Surrogate-model predictions

compound & method & work of separation [J/m²] \\
\hline
ZrAl$_{3}$(001) with a NbIr$_{3}$(111) overlayer & estimated r2SCAN+rVV10 & 4.77 \\
Mo$_{3}$Si(110) with a TiAlN$_{2}$(110) [rock salt (100)] overlayer & estimated r2SCAN+rVV10 & 2.68 \\
P-4m2 InGaP2(100) [zincblende (110)] on P-3m1 Nd2O3(0001) & estimated r2SCAN+rVV10 & 0.72 \\
FeP$_{2}$(001) with a Mg$_{3}$P$_{2}$O$_{8}$(011) overlayer & estimated r2SCAN+rVV10 & 0.62 \\